## Gd2Zn4Fe2TeO15 [Pm]
ML-r²SCAN+U results
characteristic Debye temperature Θ: 453 K

## TiNb2Zn [P4mm]
ML-DFT (r2SCAN) results
characteristic Debye temperature Θ: 328 K

## Ba5MoN2O2F2 [Amm2]
ML-DFT (r2SCAN) results
characteristic Debye temperature Θ: 260 K

## ScZrCo2Al4 [Amm2]
ML-DFT (r2SCAN) results
characteristic Debye temperature Θ: 497 K

## RbKCrO4 [P21/m]
ML-DFT (r2SCAN) results
characteristic Debye temperature Θ: 232 K

## NiV5(PO4)6 [P1]
ML-r²SCAN+U results
characteristic Debye temperature Θ: 534 K

## Ti2Ge5Te6 [R3m]
ML-r²SCAN+rVV10 results
characteristic Debye temperature Θ: 231 K

## MgTi5Ir4Rh5 [P4/mmm]
ML-DFT (r2SCAN) results
characteristic Debye temperature Θ: 370 K